Estimated by a model fitted to DFT

orthorhombic N₂OSi₂ (Cmc2₁, No. 36), pair made of antisite oxygen on the silicon sublattice and a cobalt interstitial defect by ML-predicted HSE -> E_bind (O_Si• + Coᵢ• -> (O_Si–Coᵢ)••, positive if bound) 0.74 eV
m-HfO₂, pair made of nitrogen substituting for oxygen and tin substituting for hafnium by ML-HSE -> E_bind (Fermi level at the host's own trapped hole's level, positive if bound) 0.23 eV
alpha-Al₂O₃, pair made of magnesium substituting for aluminum and a chromium interstitial defect by surrogate HSE -> E_bind (neutral pair from neutral constituents, positive if bound) 5.35 eV
tetragonal O₄SiZr (I4₁/amd, No. 141), pair made of scandium substituting for zirconium and a copper interstitial defect by surrogate HSE -> E_bind (neutral pair from neutral constituents, positive if bound) 5.9 eV
MgO (Fm-3m), Li on Mg's site next to interstitial Mn by ML-predicted HSE -> E_bind (Li_Mg′ + Mnᵢ•• -> (Li_Mg–Mnᵢ)•, positive if bound) 1.47 eV
wurtzite OZn (P6₃mc, No. 186), pair made of fluorine substituting for oxygen and lanthanum substituting for zinc by ML-HSE -> E_bind (E_F at the CBM, positive if bound) -0.38 eV
2H-Se₂W, pair made of chlorine substituting for selenium and antimony substituting for tungsten by ML-estimated HSE -> E_bind (E_F at midgap, positive if bound) 0.72 eV
GaSb-I, pair made of silicon substituting for antimony and a cobalt interstitial defect by ML-predicted HSE -> E_bind (Si_Sb′ + Coᵢ• -> (Si_Sb–Coᵢ)×, positive if bound) 0.39 eV
c-BN, pair made of cadmium substituting for boron and a nickel interstitial defect by ML-estimated HSE -> E_bind (Cd_B× + Niᵢ• -> (Cd_B–Niᵢ)•, positive if bound) 2.02 eV
cubic AsGa, pair made of copper substituting for gallium and germanium substituting for gallium by estimated HSE -> E_bind (neutral pair from neutral constituents, positive if bound) 1.52 eV
c-In₂O₃, pair made of a copper interstitial defect and a fluorine interstitial defect by ML-predicted HSE -> E_bind (Cuᵢ• + Fᵢ′ -> (Cuᵢ–Fᵢ)×, positive if bound) 0.74 eV
diamond (C), pair made of nitrogen on a lattice site and a nickel interstitial defect by ML-estimated HSE -> E_bind (N_C× + Niᵢ× -> (N_C–Niᵢ)×, positive if bound) 2.05 eV
4H-CSi (P6₃mc, No. 186), pair made of antisite silicon on the carbon sublattice and a silicon vacancy defect by ML-estimated HSE -> E_bind (Si_C× + Vac_Si′′ -> (Si_C–Vac_Si)′′, positive if bound) 2.52 eV
baddeleyite (O₂Zr), pair made of a hydrogen interstitial defect and a potassium interstitial defect by ML-predicted HSE -> E_bind (E_F at the CBM, positive if bound) 0.33 eV
monoclinic hafnium zirconium oxide (HfZrO₄) (Pc, No. 7), pair made of magnesium substituting for hafnium and magnesium substituting for zirconium, long-range-ordered alloy by surrogate HSE -> E_bind (Mg_Hf′′ + Mg_Zr′′ -> (Mg_Hf–Mg_Zr)′′′′, positive if bound) -0.52 eV
wurtzite GaN (P6₃mc, No. 186), pair made of fluorine substituting for nitrogen and phosphorus substituting for gallium by surrogate HSE -> E_bind (F_N•• + P_Ga•• -> (F_N–P_Ga)••••, positive if bound) -1.99 eV
Ge-I, pair made of phosphorus on a lattice site and a beryllium interstitial defect by ML-predicted HSE -> E_bind (neutral pair from neutral constituents, positive if bound) 0.46 eV
c-Si, pair made of aluminum on a lattice site and bismuth on a lattice site by ML-predicted HSE -> E_bind (Al_Si′ + Bi_Si• -> (Al_Si–Bi_Si)×, positive if bound) 0.67 eV
wurtzite AlN (P63mc), As on N's site next to Ga on N's site by surrogate HSE -> E_bind (As_N× + Ga_N• -> (As_N–Ga_N)•, positive if bound) 0.91 eV
2H-MoS2 (P63/mmc), interstitial Cr next to interstitial H by surrogate HSE -> E_bind (E_F at the CBM, positive if bound) 1.27 eV
tetragonal OSn, pair made of a cobalt interstitial defect and a fluorine interstitial defect by ML-predicted HSE -> E_bind (Coᵢ•• + Fᵢ′ -> (Coᵢ–Fᵢ)•, positive if bound) 0.75 eV
alpha-quartz O₂Si, pair made of boron substituting for silicon and strontium substituting for silicon by ML-HSE -> E_bind (B_Si′ + Sr_Si× -> (B_Si–Sr_Si)′, positive if bound) 1.89 eV
β-Ga2O3 (C2/m), C on O's site next to interstitial Mn by ML-HSE -> E_bind (C_O× + Mnᵢ•• -> (C_O–Mnᵢ)••, positive if bound) 0.79 eV
CuAu-I ordered As₂GaIn, pair made of iron substituting for indium and a hydrogen interstitial defect, long-range-ordered alloy by surrogate HSE -> E_bind (neutral pair from neutral constituents, positive if bound) 1.06 eV